Neural-network predictions for known or invented materials (not calculations):

- Sr3LaZn4Cu4 [P2/m]: ML-r2SCAN ε″ (interband, 1.5 eV) 18.3
- Sm5Ta28Ga24 [Pbcn]: ML-r2SCAN ε″ (interband, 1.5 eV) 27.4
- La4AlN3 [P63/mmc]: ML-r2SCAN ε″ (interband, 1.5 eV) 10.8
- Cu2As2SeO [Imm2]: ML-r2SCAN ε″ (interband, 1.5 eV) 10.4
- Ti6Cu12NiIr [P4/mmm]: ML-r2SCAN ε″ (interband, 1.5 eV) 28.0
- Hf3MgPd8 [Fmmm]: ML-r2SCAN ε″ (interband, 1.5 eV) 17.0
- ZnIr [Pm-3m]: ML-r2SCAN ε″ (interband, 1.5 eV) 4.43
- Cu2Au3Zn2 [Immm]: ML-r2SCAN ε″ (interband, 1.5 eV) 12.5